Ca3Nb7Te2S2 in Imm2, orthorhombic / ML-PBEsol with spin–orbit coupling / electrical resistivity at 300 K 75 μΩ·cm
Sr6LiCa2AtSe8 in Cmmm, orthorhombic / ML-r2SCAN+rVV10 / electron effective mass m* 0.45 mₑ
La9Mg4Ga3Ir9Au4 in P63mc, hexagonal / ML-r2SCAN meta-GGA / plasma frequency ωp 1.84 eV
Ge(001)–PdPb2 interface / ML-r2SCAN meta-GGA / γ_int 0.59 J m-2